## SrLaMnO4 in Cmcm
ML-r2SCAN+U results
free-carrier plasma frequency: 1.89 eV

## CaSrN in C2/m, No. 12
ML-r²SCAN results
free-carrier plasma frequency: 2.61 eV

## Fe$_3$AgRh$_2$S$_8$ in Imm2, No. 44
ML-r²SCAN results
free-carrier plasma frequency: 0.76 eV

## NbCu$_4$Si$_2$ in P4$_2$/mnm, No. 136
ML-r²SCAN results
free-carrier plasma frequency: 3.80 eV

## Ca2Pd6GaAs in R-3m
ML-r²SCAN results
free-carrier plasma frequency: 2.13 eV

## La3IrTe in Pnma
ML-r2SCAN+rVV10 results
free-carrier plasma frequency: 1.63 eV

## Ca$_6$EuZn$_2$Ga$_6$Ru$_3$ in P6$_3$/mmc, No. 194
ML-r²SCAN results
free-carrier plasma frequency: 2.24 eV

## Ca$_6$Pd$_5$Ni in C2/m, No. 12
ML-r²SCAN results
free-carrier plasma frequency: 3.29 eV

## ZrHgPb in P63/mmc
ML-r²SCAN results
free-carrier plasma frequency: 3.27 eV

## VAs3 in Im-3
ML-r²SCAN results
free-carrier plasma frequency: 0.99 eV

## ZrZnGe in Pnma, No. 62
ML-r²SCAN results
free-carrier plasma frequency: 2.11 eV

## BaNiIrBi$_2$ in P$\bar{4}$, No. 81
ML-r²SCAN results
free-carrier plasma frequency: 3.15 eV

## Mn$_2$Fe$_2$Rh$_5$Hg$_3$ in P4/mmm, No. 123
ML-r²SCAN results
free-carrier plasma frequency: 3.97 eV

## Hf$_8$Co$_3$MoRu$_4$ in I4mm, No. 107
ML-r²SCAN results
free-carrier plasma frequency: 3.52 eV

## Ba$_3$Fe$_9$Pd$_6$Pt in C2/m, No. 12
ML-r²SCAN results
free-carrier plasma frequency: 2.71 eV

## SrHf2S4 in Cmcm
ML-r²SCAN results
free-carrier plasma frequency: 2.46 eV